Estimates, from a fitted model

compound | ML-estimated energy gap [eV]
K0.1Rb2.9Ge2Br7 | 2.73
Li2MnH4(SO5)2 [P21/c] | 6.01
Bi2 Ca1 N6 | 1.76
Ce0.9La0.1ErS3 | 1.39
As1 Br1 Cd3 S4 | 2.54
As7 K9 Sn3 | 0.98
ordered Hf0.5Ti0.5S2 | 1.04
Ba2As1.16Bi0.84S5 [P21] | 1.73
Sn2SbS1.71Se0.29I3 [Cmcm] | 1.55
Cd2 I1 Te3 | 1.58
Mg3Ga2P4 | 1.85
AsH9AlC3I3 | 3.44
Ag0.15K0.85AsSe2 | 1.81
Pd3Ba1.84Zr0.16S2 | 1.58
B2 Co1 O19 Sm3 Ta4 | 3.17
NaCd0.25Zn0.75As [P4/nmm] | 0.94
As1 Cd1 S3 | 2.38
Br7 Ce2 Tl1 | 3.43
Al5 S12 Y3 | 3.41
Ge0.7Sn0.3Pd2S4 | 1.59
K2ZnSn3Se8 | 1.99
Ce1 In1 O1 Se2 [P4/nmm] | 1.13
Ni0.6Cu0.4Fe2O4 | 1.77
CeGaO3 (cerium gallate) | 2.53
B6 Cs3 F1 O10 | 6.75
W0.82Nb0.18O3 | 3.02
Br1 Fe1 O1 | 2.30
CuIn0.47Ga0.53Se2 | 1.29
Zn0.03Cd0.97S | 2.45
N0.5F0.5O | 4.58
Ag2 Cs2 Se4 Zr1 | 2.39
Na2 S6 Si2 Zn1 | 3.72